Machine-learning estimates, not calculations

According to ML-predicted r2SCAN+rVV10, La(111) (Fm-3m) deposited on GaN(0001)A (P63mc) (remark: this method failed a lab check: work of separation) has a work of separation of 3.7 J/m².

According to ML-predicted r2SCAN+rVV10, P42/mnm RuO2(100) on P-6m2 WC(10-10) has a work of separation of 2.38 J/m².

According to ML-predicted r2SCAN+rVV10, LiPd(0001) (P-6m2) deposited on Co(100) (Fm-3m) has a work of separation of 3.19 J/m².

According to ML-predicted r2SCAN+rVV10, Pnma La2TiO5(001) on P4/nmm WO3(001) has a work of separation of 0.64 J/m².

At the ML-predicted r2SCAN+rVV10 level, Pd(111)/β-gallia-type Ga2O3(010) (remark: this method failed a lab check: a work of adhesion's change between two substrates) shows a work of separation of 1.82 J/m².

At the ML-predicted r2SCAN+rVV10 level, Pm-3m Ba3SnO(110) on Pnma NdGaO3(100) (remark: this method failed a lab check: work of separation) shows a work of separation of 1.07 J/m².

At the ML-predicted r2SCAN+rVV10 level, Pt(111) on Al-ended Ti2AlN(0001) (211 MAX structure) (remark: this method has passed no lab check, and failed one on pairs that react) shows a work of separation of 5.14 J/m².

At the ML-predicted r2SCAN+rVV10 level, Mo3Ge(110) (Pm-3n) deposited on TaB2(10-11) (P6/mmm) shows a work of separation of 4.16 J/m².

According to ML-predicted r2SCAN+rVV10, PdCoO2(01-15) (R-3m) deposited on Ti3AlC2(0001) (P63/mmc) has a work of separation of 5.08 J/m².

According to ML-predicted r2SCAN+rVV10, AlNbO4(001) (C2/m) deposited on LaOBr(001) (P4/nmm) has a work of separation of 0.26 J/m².

According to ML-predicted r2SCAN+rVV10, HoHg(100) (Pm-3m) deposited on Zr3GeO8(001) (I-42m) (remark: this method failed a lab check: work of separation) has a work of separation of 3.62 J/m².

According to ML-predicted r2SCAN+rVV10, LaFeO3(100) (Pnma) deposited on RbSmO2(10-14) (R-3m) has a work of separation of 0.95 J/m².

At the ML-predicted r2SCAN+rVV10 level, ScSi(001) (Cmcm) deposited on CaNb2O4(010) (Pbcm) (remark: this method failed a lab check: work of separation) shows a work of separation of 0.97 J/m².

According to ML-predicted r2SCAN+rVV10, P42/mnm MgF2(100) on Fm-3m CaS(100) has a work of separation of 0.4 J/m².

At the ML-predicted r2SCAN+rVV10 level, CoGe2(110) (Cmce) deposited on Ta4AlC3(0001) (P63/mmc) shows a work of separation of 4.42 J/m².

According to ML-predicted r2SCAN+rVV10, Pm-3m YB6(110) on I4/mcm KN3(112) (remark: this method failed a lab check: work of separation) has a work of separation of 1.06 J/m².

According to ML-predicted r2SCAN+rVV10, P-62m TaN(10-10) on Cmcm TiSi2(010) has a work of separation of 3.66 J/m².

According to ML-predicted r2SCAN+rVV10, KLaTe2(11-20) (R-3m) deposited on BiOBr(001) (P4/nmm) has a work of separation of 0.29 J/m².

At the ML-predicted r2SCAN+rVV10 level, Cmcm HfSi2(001) on Fm-3m Cu(111) shows a work of separation of 3 J/m².

At the ML-predicted r2SCAN+rVV10 level, Al(100) (Fm-3m) deposited on YMg(111) (Pm-3m) shows a work of separation of 2.33 J/m².

According to ML-predicted r2SCAN+rVV10, V2AlC(0001) (P63/mmc) deposited on Ta5Si3(101) (I4/mcm) has a work of separation of 5.19 J/m².

According to ML-predicted r2SCAN+rVV10, PtSn2(111) (Fm-3m) deposited on BaO(100) (Fm-3m) (remark: this method failed a lab check: work of separation) has a work of separation of 0.79 J/m².

At the ML-predicted r2SCAN+rVV10 level, Pm-3m PrB6(111) on Fm-3m Co2MnGa(110) shows a work of separation of 2.74 J/m².

At the ML-predicted r2SCAN+rVV10 level, VIr3(100) (Pm-3m) deposited on LaZn5(0001) (P6/mmm) shows a work of separation of 4.47 J/m².